Estimates for ideal, clean interfaces

ML-estimated r2SCAN+rVV10 predicts that P6/mmm TaB$_{2}$(10$\bar{1}$1) deposited on Pm$\bar{3}$n Nb$_{3}$Pt(110) has a work of separation of 4.31 J/m².

ML-estimated r2SCAN+rVV10 gives Fd-3m TiW(110) [bcc (110)] on I-42d AgGaTe2(110) (remark: this method failed a lab check: work of separation) a work of separation of 2.27 J/m².